# ML estimates for known or invented materials

At the ML-r2SCAN meta-GGA level, Zn₈ScGa₁₅O₃₂ (R3̄m) shows a total infrared intensity of 21324 km/mol.

At the ML-r2SCAN meta-GGA level, Cd₅Al₄Sn (P4/mmm) shows a density of 6.4 g/cm³.

At the ML-r²SCANh level, the neutral V_{Se} defect in CuMgGaSe₃ (Cc) shows a change of the net moment by a vacancy of 0.00 μB.

At the ML-r2SCAN meta-GGA level, CeGa2 (P6/mmm) shows a lowest plasmon of 13 eV.

According to ML-r2SCAN meta-GGA, BiScAsTi (F4̄3m) has an interband ε2 (1.25 eV) of 18.

At the ML-r2SCAN meta-GGA level, SrYIr4 (F-43m) shows a permittivity at 633 nm (ε2) of 36.

At the ML-r2SCAN meta-GGA level, TaLiP (Pnma) shows a Poisson ratio of 0.23.

At the ML-r2SCAN meta-GGA level, Hf₃Nb₄Ru₃W₈ (Pbcm) shows an absorption of a small sphere in water (700 to 1350 nm) of 3.4 μm²/μm³.

At the ML-r²SCAN, against HSE06's band edges level, the Hᵢ defect in HfTiO₄ (P2₁2₁2) shows a defect's deepest level, from the nearer band edge of 0.6 eV.

According to ML-r2SCAN meta-GGA, BaInGa₂Zn (Imm2) has a states at Fermi level of 0.33 per eV per atom.

At the ML-GW (G0W0@r²SCAN) level, Th₆Al₃Ga₆N₁₇ (Cmc2₁) shows an estimated band gap with spin-orbit coupling of 3.0 eV.

According to ML-r2SCAN meta-GGA, MnNb₂Rh₄ (I4/mmm) has a permittivity at 633 nm (ε2) of 34.

At the ML-r²SCAN+rVV10 level, LaIn₄Sn₃Sb₅ (P2₁/m) shows an interband ε2 (5 eV) of 4.9.

At the ML-r2SCAN meta-GGA level, Y2CuSi3 (Fmmm) shows an absorption of a small sphere in water (700 to 1350 nm) of 4.5 μm²/μm³.

According to ML-r2SCAN meta-GGA, SrCuTeF (P4/nmm) has an electron density of states mass of 0.7 m_e.

At the ML-r²SCAN+U level, Bi₂MgZrO₆ (P2₁/c) shows a widest phonon gap of 31 cm-1.